Surrogate-model predictions

formula & space group & system & theory & remark & result \\
\hline
HfZrO4 & Pc & complex of substitutional indium on the zirconium sublattice and an extra, interstitial oxygen atom, an ordered alloy & ML-HSE06 & shallow levels aren't counted & transition level for +1/-1 relative to the VBM 1.21 eV \\
rutile (TiO2) & - & single Be atom replacing Ti and one C atom in place of a host O atom on neighbouring sites & ML-estimated HSE06 & - & E_B (neutral) 5.06 eV \\
rhombohedral LaAlO3 & - & +1 state of interstitial Ta atoms & ML-HSE06 & - & diffusion barrier 1.6 eV \\
ZrO2 & - & C interstitial in the +4 charge state, tetragonal & surrogate r2SCAN & - & long-range migration barrier 1.54 eV \\
β-Ga2O3 & - & nearest-neighbour configuration of substitutional N on the O site and the C-on-Ga substitution & surrogate HSE06 & - & binding energy (positive if they attract) (Fermi level at mid-gap) 1 eV \\
alpha-quartz SiO2 & P3221 & substitutional scandium on the silicon sublattice paired with substitutional zinc on the silicon sublattice & ML-HSE06 & - & complex binding energy, Sc_Si(-1) + Zn_Si(0) → Sc_Si–Zn_Si(-1) 1.12 eV \\
ceria (CeO2) & - & Te replacing an O atom beside Mg substituting for Ce & ML-predicted HSE06 & - & binding energy associated with Mg_Ce(-2) + Te_O(+2) → Mg_Ce–Te_O(0) 2.28 eV \\
wurtzite GaN & - & fluorine replacing a nitrogen atom next to a Fe_i interstitial & ML-HSE06 & shallow levels aren't counted & +2/+1 charge-state transition energy above the VBM 2.38 eV \\
α-Al2O3 & R-3c & substitutional fluorine on the oxygen sublattice paired with manganese replacing an aluminum atom & surrogate HSE06 & - & pair binding energy (F_O(+1) + Mn_Al(-1) → F_O–Mn_Al(0)) 0.81 eV \\
polar orthorhombic HfO2 & - & P occupying one Hf site and substitutional W on the Hf site side by side & ML-HSE06 & shallow levels aren't counted & CBM-referenced depth of ε(+2/+1) 2.55 eV \\
SiC & - & Ta atom at an interstitial site [0], 3C & ML-r2SCAN & - & migration barrier 1.83 eV \\
h-BN & P63/mmc & nearest-neighbour pair of the C_B substitutional defect and a single Hf atom replacing B & ML-HSE06 & shallow levels aren't counted & +1/0 charge-state transition energy above the VBM 3.58 eV \\